Estimates, from a fitted model

# ML-estimated enthalpy of formation [eV/atom]; ML-estimated heat conductivity [W/m·K]; ML-estimated volume per atom [Å³]; ML-estimated melting point [K]
Bi4Cu5 = 0.06 18 20.6 706
Br9I7Pb2 = -0.36 0.51 39.0 398
HfPb2 = -0.21 11 24.5 1226
BrC = 0.10 2.7 21.3 574
Cl5Cs3Hg = -1.81 0.44 35.8 703
GaRh7 = -0.16 73 13.81 1930
barium diselenite = -1.67 1.4 16.75 912
AgReS4 = -0.32 2.1 19.81 1027
DyRhS3 = -1.41 2.9 18.12 1620
CsFe4Lu2O10 = -2.41 3.8 12.96 1805
Ge3P4 = -0.09 9 20.5 1049
Pd2Y = -0.85 24 18.25 1781
Nb2O17Te4Ti2 = -2.10 1.4 13.62 1221
GaSe2 = -0.61 2.1 25.5 1091
I2O11W2 = -1.38 1.7 14.31 929
Yb0.01Gd0.99CoO2.968 (Pnma) = -2.60 5.1 10.53 2044
As2FeNi = -0.28 8 13.85 1172
NaPt2O4 = -0.93 6.2 12.16 1379
Ta2Cr2Se11 = -0.63 1.6 22.1 1176
manganese tribromide = -0.98 1.2 27.7 676
In3Sc5 = -0.53 3.3 23.4 1679
scandium trihydride (#148) = -0.53 12 7.93 1186
HoP3 = -0.89 3.5 19.20 1526
K5MnPd2F15 = -2.49 1.1 14.89 796
Zr2In = -0.39 15 22.3 1916
Au23Ba6 = -0.45 26 22.6 1383
Bi4La4O21Rb2Zr4 = -2.85 1.2 15.54 1777
Cs2F4Pd = -2.43 1.1 23.3 905
Bi2Nd3 = -0.99 3.2 31.0 2019
Al4GeO4 = -2.38 7.5 14.22 1675
Na6O11RuS2 = -1.90 2.0 12.29 1015
HN3Nb2 = -0.96 25 9.56 1951